Estimates, from a fitted model

Columns: ML-estimated unit-cell parameter c [Å]; ML-estimated Young modulus [GPa]; ML-estimated shear modulus [GPa]; ML-estimated linear expansion coefficient [10⁻⁶/K]; ML-estimated average atomic volume [Å³]
Br<sub>9</sub>Rb<sub>3</sub>W<sub>2</sub> (P6<sub>3</sub>/mmc, #194) is 13.03 19.4 7.7 31.6 31.5
LaScSi (I4/mmm, #139) is 12.80 98 38.6 10.3 25.2
Mn<sub>2</sub>Si<sub>2</sub>Zr (I4/mmm, #139) is 8.56 240 93 10.2 14.36
Ga<sub>3</sub>O<sub>12</sub>Tb<sub>4</sub>Y (R32, #155) is 11.99 184 69 7.6 13.31
IBO3 (R-3c) is 10.46 53 21.2 25.2 13.90
Mg<sub>0.98</sub>Ga<sub>0.02</sub>Sn<sub>2</sub> (P6/mmm, #191) is 5.91 43.3 15.6 21.0 25.4
Mg<sub>7.54</sub>Ni<sub>6.46</sub>P<sub>7</sub> (P-6, #174) is 3.838 150 58 13.6 14.10
Fe<sub>0.2</sub>Zn<sub>0.8</sub>OP<sub>0.08</sub> (P6<sub>3</sub>mc, #186) is 7.34 110 41.0 6.7 12.45
La<sub>3</sub>LiO<sub>7</sub>Si (P6<sub>3</sub>, #173) is 6.48 131 50 9.6 14.14
BaHg<sub>5</sub> (P6/mmm, #191) is 4.166 34.3 12.5 27.9 26.8
Cr<sub>6</sub>Pd<sub>6</sub>Y (P6/mmm, #191) is 6.92 165 61 11.0 15.04
Ta<sub>3.88</sub>Sn<sub>0.12</sub> (P6<sub>3</sub>/mmc, #194) is 10.65 192 70 6.7 18.23
Li3P0.94As0.06 (P63/mmc) is 8.28 79 33.9 22.0 15.11
ClGd<sub>2</sub> (P6<sub>3</sub>/mmc, #194) is 11.43 55 21.5 17.7 28.1
Gd<sub>10</sub>PdSn<sub>3</sub> (P6<sub>3</sub>/mmc, #194) is 7.14 71 28.2 12.5 28.5
Co<sub>0.7</sub>Ir<sub>0.3</sub>O<sub>2</sub> (P4<sub>2</sub>/mnm, #136) is 5.71 235 90 6.8 9.71